Estimates for ideal, clean interfaces

cubic PtSn$_{2}$(111)/D022 NbGa$_{3}$(101) interface by ML-predicted r²SCAN+rVV10 => work of separation 1.91 J/m²
hexagonal Co(10$\bar{1}$1)/rhombohedral B(10$\bar{1}$1) interface by ML-predicted r²SCAN+rVV10 (remark: this method failed a lab check: work of separation) => work of separation 4.2 J/m²
P6/mmm ScB2(10-11) on I4/m Hf5Te4(110) by ML-predicted r²SCAN+rVV10 => work of separation 1.62 J/m²
cubic RhSi(110)/trigonal Si$_{3}$N$_{4}$(10$\bar{1}$0) interface by ML-predicted r²SCAN+rVV10 (remark: this method failed a lab check: work of separation) => work of separation 1.96 J/m²
hexagonal NbN(10$\bar{1}$1)/orthorhombic CaCl$_{2}$(100) interface by ML-predicted r²SCAN+rVV10 (remark: this method failed a lab check: work of separation) => work of separation 0.98 J/m²
fluorite-type PtIn$_{2}$(110)/fcc Al(110) interface by ML-predicted r²SCAN+rVV10 => work of separation 1.82 J/m²
Fm-3m Pt(110) on I41/a SrZnF4(001) by ML-predicted r²SCAN+rVV10 (remark: this method failed a lab check: work of separation) => work of separation 0.81 J/m²
RuO$_{2}$(100)–Mo(110) interface by ML-predicted r²SCAN+rVV10 (remark: this method has passed no lab check, and failed one on pairs that react) => work of separation 4.25 J/m²
tetragonal Zr$_{3}$GeO$_{8}$(001)/orthorhombic Ba$_{2}$ZnSb$_{2}$(010) interface by ML-predicted r²SCAN+rVV10 => work of separation 0.79 J/m²
TiSi$_{2}$(001) [Fddd]/hexagonal Sr(10$\bar{1}$0) interface by ML-predicted r²SCAN+rVV10 => work of separation 1.6 J/m²
fcc Al(111)/cubic LaPb$_{3}$(111) interface by ML-predicted r²SCAN+rVV10 => work of separation 1.27 J/m²
orthorhombic InOF(100)/tetragonal AgGaS$_{2}$(110) interface by ML-predicted r²SCAN+rVV10 => work of separation 1.53 J/m²
P-4m2 InGaP2(100) [zincblende (110)] on Fddd RuAl2(001) by ML-predicted r²SCAN+rVV10 => work of separation 1.76 J/m²
hexagonal LaGa$_{2}$(10$\bar{1}$2)/cubic Ir$_{3}$Ge$_{7}$(100) interface by ML-predicted r²SCAN+rVV10 => work of separation 2.5 J/m²
ε-GaSe(0001)/chalcopyrite MgGeP$_{2}$(101) interface by ML-predicted r²SCAN+rVV10 => work of separation 0.28 J/m²
β-Ta$_{2}$N(10$\bar{1}$0)/orthorhombic PdF$_{4}$(100) interface by ML-predicted r²SCAN+rVV10 (remark: this method failed a lab check: work of separation) => work of separation 6.33 J/m²
rutile RuO$_{2}$(110)/cubic Fe(100) interface by ML-predicted r²SCAN+rVV10 => work of separation 3.18 J/m²
Cmmm Ta5B6(010) on I4/mcm W2B(101) by ML-predicted r²SCAN+rVV10 => work of separation 5.9 J/m²
Pnma IrSi(101) on Pmmn TaNi3(001) by ML-predicted r²SCAN+rVV10 => work of separation 4.15 J/m²
cubic Ni$_{3}$Ge(110)/zinc-blende AlSb(110) interface by ML-predicted r²SCAN+rVV10 (remark: this method failed a lab check: work of separation) => work of separation 3.03 J/m²
pyrochlore Bi2Ir2O7(100)/rhombohedral BaSnF6(01-12) stack by ML-predicted r²SCAN+rVV10 (remark: this method failed a lab check: work of separation) => work of separation 0.51 J/m²
Pm-3m AuZn(110) on Cmc21 HfGeTe4(010) by ML-predicted r²SCAN+rVV10 (remark: this method failed a lab check: work of separation) => work of separation 0.65 J/m²
Pmmn RuB2(110) on Fm-3m Ca(110) by ML-predicted r²SCAN+rVV10 => work of separation 2.8 J/m²
Im-3m W(110) on F-43m ZnS(111)B by ML-predicted r²SCAN+rVV10 (remark: this method failed a lab check: work of separation) => work of separation 2.07 J/m²